These calculated values have been blurred a little, so none is exact

We ran approximate HSE06 on vacancy-assisted diffusion of substitutional Hf on Al sites in wurtzite AlN (charge state -2) and found that its migration barrier for 3D diffusion is 3.04 eV. We ran approximate HSE06 on a pair made of a C atom occupying an O lattice site and the Na interstitial in α-quartz SiO2 and found that its pair binding energy ((C_{O}-Na_{i})¹⁻ formed from C_{O}²⁻ + Na_{i}¹⁺, isolated defects minus complex) is 3.09 eV. We ran approximate HSE06 on a pair made of a Fe atom occupying a Ga lattice site and a Zn atom occupying a Ga lattice site in β-Ga2O3 (C2/m, monoclinic) and found that its ε(1+/0) − E_v is 0.95 eV. We ran approximate HSE06 on a pair made of a Cl atom occupying an O lattice site and a N atom occupying an O lattice site in corundum (Al2O3) (remark: Cl_O–N_O(+4) may not be converged; the host may rearrange around Cl_O–N_O(+4)) and found that its pair binding energy ((Cl_{O}-N_{O})⁴⁺ formed from Cl_{O}¹⁺ + N_{O}³⁺, isolated defects minus complex) is -0.44 eV. When a pair made of a Ga atom occupying a Hf lattice site and an Y atom occupying a Hf lattice site in ordered Hf0.5Zr0.5O2 (Pc, monoclinic) (chemically ordered alloy) is calculated with approximate HSE06, the pair binding energy ((Ga_{Hf}-Y_{Hf})¹⁻ formed from Ga_{Hf}⁰ + Y_{Hf}¹⁻, isolated defects minus complex) is 0.15 eV. When Hf on In's site next to Zn on In's site in bixbyite In2O3 (Ia-3) is calculated with approximate HSE06, the pair binding energy (neutral pair from neutral constituents, isolated defects minus complex) is 2.38 eV. We ran approximate HSE06 on a pair made of a C atom occupying an O lattice site and the H interstitial in monoclinic ZrO2 (P21/c, monoclinic) and found that its ε(3+/1+) − E_v is 2.46 eV. When Fe on Ga's site next to P on N's site in wurtzite GaN (P63mc) is calculated with approximate HSE06, the E_c − ε(0/1−) is 0.7 eV. When a pair made of an As atom occupying a Ge lattice site and a Ge vacancy defect in argutite (GeO2) is calculated with approximate HSE06 (remark: the host may rearrange around As_Ge–v_Ge(0); As_Ge–v_Ge can rearrange into a lower defect; the host may rearrange around v_Ge(-1); v_Ge can rearrange into a lower defect), the pair binding energy ((As_{Ge}-Vac_{Ge})⁰ formed from As_{Ge}¹⁺ + Vac_{Ge}¹⁻, isolated defects minus complex) is 1.37 eV. When a pair made of a F atom occupying an O lattice site and a Zr atom occupying an Y lattice site in cubic Y2O3 (Ia-3, cubic) is calculated with approximate HSE06, the ε(2+/1+) − E_v is 4.37 eV. We ran approximate HSE06 on a pair made of an Al atom occupying a Si lattice site and a Hf atom occupying a Si lattice site in beta-Si3N4 (remark: some electrons of Al_Si–Hf_Si(-2) may be the host's own; some electrons of Al_Si–Hf_Si(-3) may be the host's own) and found that its ε(2−/3−) − E_v is 5.39 eV. When a pair made of a Ti atom occupying a Si lattice site and the F interstitial in 4H-SiC (P63mc, hexagonal) is calculated with approximate HSE06, the ε(1+/1−) − E_v is 1.31 eV.